Machine-learning estimates, not calculations

ML-estimated HSE06 gives diffusing Ca interstitials [+2] in GaP (zinc-blende) a migration barrier of 1.48 eV.
ML-HSE06 gives the Fe_i-Na_i complex in diamond cubic Si [Fd-3m] a complex binding energy with E_F at mid-gap of -0.01 eV.
ML-predicted HSE06 predicts that a nearest-neighbor pair of a Cu atom at an interstitial site and a V_Zr vacancy in baddeleyite (ZrO2) has a fixed-charge binding energy for v_Zr(-4) + Cu_i(+2) → v_Zr–Cu_i(-2) of 3.92 eV.
surrogate HSE06 gives a complex of interstitial O and La occupying one Hf site at nearest-neighbour separation in baddeleyite-type HfO2 a complex binding energy, La_Hf(0) + O_i(+2) → La_Hf–O_i(+2) of 0.96 eV.
surrogate HSE06 gives the Mn_i defect adjacent to the As-on-Al substitution in wurtzite AlN (remark: shallow levels aren't counted) a transition level above valence band (0/-1) of 4.54 eV.
ML-estimated HSE06 predicts that the Cd_Hf-Ga_Hf pair in hafnon (HfSiO4) has a binding energy (attraction positive) for Cd_Hf(0) + Ga_Hf(-1) → Cd_Hf–Ga_Hf(-1) of 0.52 eV.
ML-HSE06 gives La on Ga's site next to interstitial Mn in zinc-blende GaAs [F-43m] (remark: shallow levels aren't counted) an energy of the +2/+1 transition above the valence band top of 0.33 eV.
ML-HSE06 gives the 1NN complex of one P atom in place of a host Si atom with Be at an interstitial site in β-Si3N4 a binding energy of the complex formed via P_Si(0) + Be_i(0) → P_Si–Be_i(0) of 2.85 eV.
estimated HSE06 gives Ge on B's site next to Mo on B's site in h-BN [P63/mmc] a binding energy of the pair in charge state +2 of -0.46 eV.
ML-r2SCAN predicts that Co_int [0] in InGaAs2 (ordered zinc-blende) has a kinetic barrier to long-range diffusion of 0.27 eV.
estimated HSE06 gives Y on Ti moving with a neighbouring V_Ti with charge -5 in TiO2 [P42/mnm] (rutile) an activation energy for migration of 1.97 eV.
ML-HSE06 predicts that the nearest-neighbour configuration of an extra H atom between lattice sites and Be substituting for Ga in wurtzite GaN has a defect-pair binding energy for Be_Ga(-1) + H_i(+1) → Be_Ga–H_i(0) of 1.64 eV.
ML-predicted HSE06 gives the B_Zr-Y_Zr complex in Hf0.5Zr0.5O2 in hafnia's polar orthorhombic form, with Hf and Zr in alternate (001) planes (remark: shallow levels aren't counted) a ε(+1/0) referenced to the valence band edge of 0.69 eV.
estimated HSE06 gives the Cl_C-S_Si complex in 4H-SiC [P63mc] (remark: shallow levels aren't counted) a thermodynamic charge transition level (0/-1) from the valence band of 2.98 eV.
surrogate HSE06 gives the Ge_Ga-La_Ga pair in β-Ga2O3 a binding energy, neutral complex from neutral partners of 0.09 eV.
estimated HSE06 gives Li at an interstitial site as a nearest neighbour of an extra N atom between lattice sites in diamond (C) a binding energy (positive if they attract) (between neutral defects) of 4.91 eV.